crystal & symmetry & theory & remark & highest Γ-point phonon frequency [cm-1] \\
\hline
ordered Sr$_{0.5}$Ca$_{0.5}$IrO$_4$ & R$\bar{3}$, No. 148 & ML-r2SCAN meta-GGA & without LO-TO splitting & 787 \\